Machine-learning estimates, not calculations

With ML-estimated hybrid DFT (HSE06), we obtain for the Mn–Y complex (MnAl–YAl) in alpha-Al2O3 (R-3c, no. 167) (remark: shallow levels aren't counted) a (+/0) donor level above the valence band of 2.22 eV.
Calculations on the Be–K complex (BeSi–KC) in zincblende SiC with surrogate hybrid DFT (HSE06) yield a complex binding energy ((Be_Si–K_C)^{2-} formed from Be_Si^{2-} + K_C^{0}, energy released on pairing) of 2.12 eV.
Calculations on the Sr–Na complex (Sr_Hf–Na_i) in HfO2 (Pca2_1, no. 29) with surrogate hybrid DFT (HSE06) yield a complex binding energy ((Sr_Hf–Na_i)^{+} formed from Sr_Hf^{0} + Na_i^{+}, energy released on pairing) of 0.31 eV.
With ML-predicted hybrid DFT (HSE06), we obtain for the Y–Cu complex (Y_Zr–Cu_i) in monoclinic ZrO2 a complex binding energy ((Y_Zr–Cu_i)^{+} formed from Y_Zr^{-} + Cu_i^{2+}, energy released on pairing) of 0.54 eV.
Calculations on the Na–Nb complex (NaY–NbY) in bixbyite Y2O3 with estimated hybrid DFT (HSE06) yield a complex binding energy ((Na_Y–Nb_Y)^{2-} formed from Na_Y^{2-} + Nb_Y^{0}, energy released on pairing) of 0.15 eV.
Calculations on C on Sn's site next to N on O's site in rutile SnO2 (P42/mnm) with ML-hybrid DFT (HSE06) (remark: shallow levels aren't counted) yield a (2+/0) transition level above the valence band of 1.54 eV.
Calculations on the vacancy–Co complex (V_Si–Co_i) in Si-I with surrogate hybrid DFT (HSE06) yield a complex binding energy (Fermi level in the middle of the gap, energy released on pairing) of 1.59 eV.